This document contains no calculations or measurements, only machine-learned estimates of what each named method would give. Some random noise has been added.

The ML-predicted r²SCAN prediction for the relaxed interfacial work of separation of the Rh(111)/IrO2(101) junction incorporating H at a coverage of 0.53 ML (remark: not checked against measurements) is 1.60 J/m2.
Property: work of separation after relaxation; system: an interface holding 3.5 Cl atoms per square nanometre between Bi(0001) and NiSi(111) (remark: this method has passed no lab check, and failed one on pairs that react); ML-predicted r2SCAN+rVV10 value: about 0.6 J/m2.
With exchange and correlation described by ML-predicted r²SCAN, the best-site segregation energy (interface minus semiconductor interior) for an interface between HfN0.52O1.22 and SiGe(001) containing the S interstitial (remark: an idealized interface; a learned potential made the glass) is about -1.6 eV.
With the ML-predicted HSE06 functional, the pair binding energy for neutral defects (energy cost of separating the pair) for a nearest-neighbor Be_{Si}–Crᵢ pair in diamond cubic silicon works out to about 2.4 eV.
The ML-predicted HSE06 number for the binding energy of the complex (energy cost of separating the pair) for neutral pair from neutral constituents of the tungsten-vacancy pair (Wᵢ–V_N) in sinoite (Si₂N₂O) is about 5.22 eV.
What does ML-predicted HSE06 give for the binding energy (neutral defects, energy released on pairing) of the Li–vacancy complex (Li_i–V_O) in hexagonal lanthana? about 1.90 eV.
The ML-predicted HSE06 neutral-pair binding energy (positive when the pair is more stable than its separate neutral parts) for the Pd adatom as a nearest neighbour of an extra Cr atom on the monolayer in single-layer WSe2 is 1.5 eV.
[ML-predicted HSE06] The pair binding energy (energy released on pairing) for neutral defects for the Nb–Cr complex (Nb_Ge–Cr_Si) in zinc-blende Si₀.₅Ge₀.₅ (long-range-ordered alloy) is 2.60 eV.
With exchange and correlation described by ML-predicted HSE06, the binding energy E<sub>b</sub> (energy released on pairing) for neutral defects for the Cl–P complex (Cl<sub>Ge</sub>–P<sub>Ge</sub>) in germanium (Ge) is 1.4 eV.
This section concerns the Rh(111)/α-silicon nitride-type Si3N4(0001) stack with 5.8 atoms of F per square nanometre between the layers (remark: this method failed its lab check), whose relaxed separation energy per unit area in ML-predicted r2SCAN+rVV10 is 0.4 J/m2.
For a substitutional titanium impurity at the silicon site next to a lithium interstitial in 3C-SiC, the binding energy (> 0 is attractive) for neutral defects expected from ML-predicted HSE06 is about 0.82 eV.
Method: ML-predicted r²SCAN; property: impurity-modified work of separation; structure: SnO2(101) coated with Pd(001), with F at an areal density of 6.8 nm^-2 at the boundary (remark: not checked against measurements); value: 1.6 J/m2.
Question: For Sn on the Te sublattice and an added F atom on top of the layer side by side in single-layer MoTe2, what is the pair binding energy (neutral charge states, negative if unbound) in ML-predicted HSE06? Answer: 2.11 eV.
The total neutral-cluster binding energy obtained with ML-predicted HSE06 for the vacancy-centred GaS2V cluster in diamond-cubic Ge (Fd-3m) is 5.11 eV.
The predicted relaxed separation work for the Ru(0001)/Ti-terminated PbTiO3(100) boundary decorated with 1.1e15 Cl atoms per square centimetre (remark: this method failed a lab check: a work of adhesion's change between two substrates), using ML-predicted r2SCAN+rVV10, is 0.5 J/m2.
[ML-predicted HSE06] The complex binding energy (neutral defects, > 0 is attractive) for interstitial B next to interstitial Cl in α-Al2O3 (R-3c) is 7.13 eV.
As for Re on Al's site next to Si on Al's site in wurtzite AlN (P63mc), the E_b for neutral defects (energy released on pairing) with ML-predicted HSE06 comes out at about 0.9 eV.
We consider interstitial Ni held at a vacant site bordered by one Ga in substitutional positions in Si (remark: all defects neutral), for which the ML-predicted HSE06 binding energy of the added interstitial is 3.2 eV.
